According to ML-PBEsol+U, BaCu3GaS4 (space group P3_221) (remark: without LO-TO splitting) has a highest Γ-point phonon frequency of 366 1/cm. According to ML-r2SCAN+rVV10, Rb2Sb3 (space group Fmmm) (remark: without LO-TO splitting) has a highest Γ-point phonon frequency of 193 1/cm. According to ML-r2SCAN, TiMnRhGe (space group F-43m) (remark: without LO-TO splitting) has a highest Γ-point phonon frequency of 268 1/cm. At the ML-r2SCANh level, InTa3O9 (space group P6_3) (remark: without LO-TO splitting) shows a highest Γ-point phonon frequency of 979 1/cm. According to ML-r2SCAN+rVV10, NbO(PO4) (space group C2/c) (remark: without LO-TO splitting) has a highest Γ-point phonon frequency of 1151 1/cm. At the ML-r2SCAN level, LaTiSi3 (space group P6_3/mmc) (remark: without LO-TO splitting) shows a highest Γ-point phonon frequency of 420 1/cm. At the ML-r2SCAN+rVV10 level, Cr4Si3 (space group P2) (remark: without LO-TO splitting) shows a highest Γ-point phonon frequency of 452 1/cm. At the ML-r2SCAN+U level, Sr2CdO2Cl2 (space group C2/m) (remark: without LO-TO splitting) shows a highest Γ-point phonon frequency of 563 1/cm.